Surrogate-model predictions

When a HfTe2(0001)/Gd3GaO6(110) stack is calculated with surrogate r2SCAN+rVV10 (remark: this method failed a lab check: work of separation), the work per unit area to separate the interface into two free surfaces is 0.4 J/m².
We ran surrogate r2SCAN+rVV10 on a KHoS2(10-14)/tetragonal PbTiO3(210) stack and found that its work per unit area to separate the interface into two free surfaces is 1.4 J/m².
We ran surrogate r2SCAN+rVV10 on a TiSi(001)/ScB2(0001) stack and found that its work per unit area to separate the interface into two free surfaces is 3.9 J/m².
We ran surrogate r2SCAN+rVV10 on a ZrW2(100)/ScB12(100) stack and found that its work per unit area to separate the interface into two free surfaces is 6 J/m².
When a Sb2Te(0001)/Cu3Al(100) stack is calculated with surrogate r2SCAN+rVV10, the work per unit area to separate the interface into two free surfaces is 1.2 J/m².
We ran surrogate r2SCAN+rVV10 on Fd-3m ZrW2(110) on P4/nmm WO3(001) (remark: this method failed a lab check: work of separation) and found that its work per unit area to separate the interface into two free surfaces is 2.6 J/m².
We ran surrogate r2SCAN+rVV10 on a Zn2V2O7(110)/TiO2(101) [I4_1/amd] stack and found that its work per unit area to separate the interface into two free surfaces is 1 J/m².
We ran surrogate r2SCAN+rVV10 on a NiAs(10-10)/Co2B(110) stack and found that its work per unit area to separate the interface into two free surfaces is 3.4 J/m².
We ran surrogate r2SCAN+rVV10 on a Ni3C(10-14)/LiPb(10-11) stack and found that its work per unit area to separate the interface into two free surfaces is 2.7 J/m².
When Fm-3m CsF(100) on Pa-3 RuSe2(100) is calculated with surrogate r2SCAN+rVV10, the work per unit area to separate the interface into two free surfaces is 0.3 J/m².
We ran surrogate r2SCAN+rVV10 on the interface between Sr(111) and polar orthorhombic hafnia-structured HfO2(100) (remark: this method failed a lab check: a work of adhesion's change between two substrates) and found that its reversible work per unit area to separate the interface into two free surfaces is 1.4 J/m².
We ran surrogate r2SCAN+rVV10 on a LaGa2(0001)/TiC(100) stack and found that its work per unit area to separate the interface into two free surfaces is 2.2 J/m².
When a Tm(10-11)/Be(0001) stack is calculated with surrogate r2SCAN+rVV10, the work per unit area to separate the interface into two free surfaces is 3.1 J/m².
We ran surrogate r2SCAN+rVV10 on a HoRh(110)/Ir3Ge7(110) stack and found that its work per unit area to separate the interface into two free surfaces is 2.9 J/m².
We ran surrogate r2SCAN+rVV10 on an AgGaSe2(110)/MgSiAs2(110) stack and found that its work per unit area to separate the interface into two free surfaces is 1.2 J/m².
When Fe(110) on Al2O3(0001) (corundum structure) is calculated with surrogate r2SCAN+rVV10 (remark: this method failed a lab check: a work of adhesion's change between two substrates), the reversible work per unit area to separate the interface into two free surfaces is 1.6 J/m².
We ran surrogate r2SCAN+rVV10 on a W2B(101)/TaC(100) stack and found that its work per unit area to separate the interface into two free surfaces is 3.7 J/m².
When a TiTc(111)/Mo(100) stack is calculated with surrogate r2SCAN+rVV10, the work per unit area to separate the interface into two free surfaces is 5.6 J/m².
When a Pd7Se4(010)/ZrTe2(0001) stack is calculated with surrogate r2SCAN+rVV10, the work per unit area to separate the interface into two free surfaces is 1 J/m².
We ran surrogate r2SCAN+rVV10 on a PdCoO2(01-12)/Li2Se(110) stack (remark: this method failed a lab check: work of separation) and found that its work per unit area to separate the interface into two free surfaces is 1.2 J/m².
When P63/mcm Ti5Si3(10-10) on Fm-3m CaS(100) is calculated with surrogate r2SCAN+rVV10 (remark: this method failed a lab check: work of separation), the work per unit area to separate the interface into two free surfaces is 1.5 J/m².
We ran surrogate r2SCAN+rVV10 on the interface between Y(0001) and KBr(110) (remark: this method failed a lab check: a work of adhesion's change between two substrates) and found that its reversible work per unit area to separate the interface into two free surfaces is 0.6 J/m².
When a TiRu(100)/Nb3Pt(111) stack is calculated with surrogate r2SCAN+rVV10, the work per unit area to separate the interface into two free surfaces is 4.7 J/m².
When Fd-3m SrPd2(110) on Fm-3m RbCl(110) is calculated with surrogate r2SCAN+rVV10 (remark: this method failed a lab check: work of separation), the work per unit area to separate the interface into two free surfaces is 0.5 J/m².